{"compound": "a-As₃₆Sb₂₀Te₄₄", "method": "ML-r2SCAN+rVV10", "remark": "a learned potential made the glass", "elastic modulus (E) [GPa]": 22}
{"compound": "VTe₂/WSSe monolayer (Se side down)", "method": "ML-r2SCAN+rVV10", "rigid work of separation [J m⁻²]": 0.3}
{"compound": "Ti₂HfLi₆N₆", "space_group": "P-3, #147", "method": "ML-r2SCAN", "directionally averaged lattice thermal conductivity κl at room temperature for a monoisotopic composition (Peierls–Boltzmann equation, r2SCAN) [W m-1 K-1]": 6}
{"compound": "RbCa3Pm3Tl2NO3", "space_group": "R-3", "method": "ML-HSE06", "remark": "4f levels left out", "predicted bandgap energy [eV]": 0.0}
{"compound": "Bi₄Ni₄ScBa (001) surface", "space_group": "P4/mmm, #123", "method": "ML-r2SCAN", "S adsorption energy (r2SCAN) [eV]": -1.2}
{"compound": "PtSiS", "space_group": "P2₁3, #198", "system": "interstitial bromine atom", "method": "an ML model of the study of a defect (r2SCAN+rVV10, against HSE06's band edges)", "remark": "further charges may be stable", "defect formation energy at mid-gap under the most favorable growth conditions [eV]": 5.3}
{"compound": "AlYBa₂Se₅", "space_group": "Cmc2₁, #36", "method": "ML-r2SCAN+rVV10", "average electron effective mass [m₀]": 0.4}
{"compound": "AlCa₃HO₄ (112) surface", "space_group": "I4/mcm, #140", "system": "from the bulk band edges", "method": "ML-HSE06", "ionization potential [eV]": 4.1}